{"formula": "Mg12Ni7Ag2Pt15", "sg": "P4/mmm", "xc": "ML-DFT (r2SCAN)", "shear modulus μ [GPa]": 65}
{"formula": "glassy SiYMgOx (Si:Y:Mg = 45:44:11)", "xc": "ML-DFT (r2SCAN)", "remark": "a learned potential made the glass", "predicted Eg including tail states [eV]": 4.57}
{"formula": "Cmcm La3TaO7(100) on Pnma LaYO3(100)", "xc": "ML-r2SCAN+rVV10 with HSE06 band edges", "valence band offset Ev(La3TaO7) − Ev(LaYO3) [eV]": 0.46}
{"formula": "glassy Si-Zr-Zn-O-N (cation ratio Si:Zr:Zn = 62:25:13, N/(N+O) = 0.5)", "xc": "ML-DFT (r2SCAN)", "remark": "a learned potential made the glass", "low-frequency dielectric constant": 11.9}